Machine-learning estimates, not calculations

{"compound": "wurtzite GaN", "space_group": "P6₃mc", "system": "vacancy–sulfur complex (V_{Ga}–S_{N})", "method": "ML-DFT-HSE06", "remark": "shallow levels aren't counted", "double acceptor level (-1/-2) above Ev [eV]": 1.89}
{"compound": "4H-SiC", "system": "chromium–beryllium complex (Crᵢ–Be_{Si})", "method": "ML-DFT-HSE06", "remark": "shallow levels aren't counted", "acceptor ionization energy (0/-1) [eV]": 2.14}
{"compound": "beta-Ga₂O₃", "system": "vacancy–tellurium complex (V_{O}–Te_{O})", "method": "ML-DFT-HSE06", "remark": "shallow levels aren't counted", "transition level (+6/+4) above Ev [eV]": 0.27}
{"compound": "beta-Si3N4", "space_group": "P63/m", "system": "Ga on Si's site next to Zr on Si's site", "method": "ML-predicted DFT-HSE06", "remark": "shallow levels aren't counted", "double acceptor level (-1/-2) above Ev [eV]": 5.05}
{"compound": "polar orthorhombic HfO₂", "space_group": "Pca2₁", "system": "copper–carbon complex (Cuᵢ–Cᵢ)", "method": "ML-estimated DFT-HSE06", "remark": "shallow levels aren't counted", "transition level (+5/+1) above Ev [eV]": 2.95}
{"compound": "rutile GeO₂", "space_group": "P4₂/mnm", "system": "nickel–arsenic complex (Niᵢ–As_{Ge})", "method": "ML-estimated DFT-HSE06", "remark": "shallow levels aren't counted", "double donor level (+2/+1) above Ev [eV]": 2.43}
{"compound": "sinoite (Si₂N₂O)", "system": "chlorine–cadmium complex (Clᵢ–Cd_{Si})", "method": "ML-DFT-HSE06", "remark": "shallow levels aren't counted", "acceptor ionization energy (0/-1) [eV]": 1.39}
{"compound": "zinc-blende GaAs", "space_group": "F4̄3m", "system": "complex of a vanadium interstitial and calcium substituting for gallium", "method": "ML-estimated DFT-HSE06", "remark": "shallow levels aren't counted", "donor level (+1/0) above Ev [eV]": 0.73}
{"compound": "α-Ge", "system": "nitrogen–iron complex (Nᵢ–Fe_{Ge})", "method": "estimated DFT-HSE06", "remark": "shallow levels aren't counted", "acceptor ionization energy (0/-1) [eV]": 0.56}
{"compound": "h-BN", "system": "tin–aluminum complex (Sn_{B}–Al_{B})", "method": "surrogate DFT-HSE06", "remark": "shallow levels aren't counted", "transition level (+1/-1) above Ev [eV]": 3.32}
{"compound": "m-ZrO₂", "system": "lithium–tungsten complex (Liᵢ–W_{Zr})", "method": "ML-DFT-HSE06", "remark": "shallow levels aren't counted", "acceptor ionization energy (0/-1) [eV]": 4.97}
{"compound": "wurtzite AlN", "system": "iron–beryllium complex (Feᵢ–Be_{Al})", "method": "ML-DFT-HSE06", "remark": "shallow levels aren't counted", "acceptor ionization energy (0/-1) [eV]": 4.28}
{"compound": "2H-MoS₂", "space_group": "P6₃/mmc", "system": "rhenium–indium complex (Re_{Mo}–In_{Mo})", "method": "ML-estimated DFT-HSE06", "remark": "shallow levels aren't counted", "acceptor ionization energy (0/-1) [eV]": 0.05}
{"compound": "rhombohedral LaAlO₃", "space_group": "R3̄c", "system": "copper–tin complex (Cuᵢ–Sn_{La})", "method": "estimated DFT-HSE06", "remark": "shallow levels aren't counted", "transition level (+4/+3) above Ev [eV]": 0.48}
{"compound": "diamond cubic Si", "space_group": "Fd-3m", "system": "interstitial Li next to interstitial Mn", "method": "ML-DFT-HSE06", "remark": "shallow levels aren't counted", "double donor level (+2/+1) above Ev [eV]": 0.62}
{"compound": "cubic diamond (C)", "system": "nitrogen–oxygen complex (Nᵢ–O_{C})", "method": "ML-estimated DFT-HSE06", "remark": "shallow levels aren't counted", "donor level (+1/0) above Ev [eV]": 1.8}
{"compound": "zinc-blende AlAs", "space_group": "F-43m", "system": "Be on Al's site next to Cl on As's site", "method": "surrogate DFT-HSE06", "remark": "shallow levels aren't counted", "donor level (+1/0) above Ev [eV]": 1.73}
{"compound": "zinc-blende SiGe", "space_group": "F-43m", "system": "Na on Si's site next to P on Ge's site, an ordered alloy", "method": "surrogate DFT-HSE06", "remark": "shallow levels aren't counted", "double acceptor level (-1/-2) above Ev [eV]": 0.69}
{"compound": "low quartz (SiO₂)", "system": "scandium–lithium complex (Sc_{Si}–Li_{Si})", "method": "ML-estimated DFT-HSE06", "remark": "shallow levels aren't counted", "triple acceptor level (-2/-3) above Ev [eV]": 5.02}
{"compound": "tetragonal SrTiO₃", "space_group": "I4/mcm", "system": "niobium–lanthanum complex (Nb_{Sr}–La_{Sr})", "method": "ML-DFT-HSE06", "remark": "shallow levels aren't counted", "transition level (+4/+3) above Ev [eV]": 2.32}
{"compound": "ZrSiO₄", "space_group": "I4₁/amd", "system": "rhenium–magnesium complex (Re_{Zr}–Mg_{Si})", "method": "surrogate DFT-HSE06", "remark": "shallow levels aren't counted", "triple acceptor level (-2/-3) above Ev [eV]": 6.23}
{"compound": "HfZrO₄", "space_group": "Pc", "system": "germanium–carbon complex (Ge_{Hf}–C_{O}), an ordered alloy", "method": "estimated DFT-HSE06", "remark": "shallow levels aren't counted", "transition level (+4/+2) above Ev [eV]": 2.81}
{"compound": "rutile SnO₂", "space_group": "P4₂/mnm", "system": "zirconium–magnesium complex (Zr_{Sn}–Mg_{Sn})", "method": "ML-DFT-HSE06", "remark": "shallow levels aren't counted", "donor level (+1/0) above Ev [eV]": 0.44}
{"compound": "α-Al2O3", "space_group": "R-3c", "system": "Zr on Al's site next to interstitial Cu", "method": "ML-DFT-HSE06", "remark": "shallow levels aren't counted", "double acceptor level (-1/-2) above Ev [eV]": 7.75}